| crystal | symmetry | theory | cohesive energy (E_coh) [eV/atom] |
|---|---|---|---|
| SrZrRuPd | Amm2 | ML-r2SCAN | 4.9 |